Surrogate-model predictions

crystal; functional; remark; work of separation [J/m²]
TaN(10-10) [P-62m] on cubic MgAg(110); ML-estimated r²SCAN+rVV10; -; 2.7
tetragonal Nb5Ge3(110) on cubic Nb3Al2C(110); ML-estimated r²SCAN+rVV10; -; 4.2
cubic TaIr3(100) on tetragonal CuAu(001); ML-estimated r²SCAN+rVV10; -; 4.8
P-3m1 ZrTe2(0001) on P63/mcm Ta5N6(0001); ML-estimated r²SCAN+rVV10; -; 1.8
B2 TiRe(100) on rhombohedral BaGeF6(11-20); ML-estimated r²SCAN+rVV10; this method failed a lab check: work of separation; 0.9
hcp Er(10-11) on cubic ZrN(100); ML-estimated r²SCAN+rVV10; -; 2.4
B2 ErMg(100) on antifluorite Mg2Si(110); ML-estimated r²SCAN+rVV10; this method failed a lab check: work of separation; 2
β′-NbRu(101) on hexagonal Ti(10-10); ML-estimated r²SCAN+rVV10; -; 5.1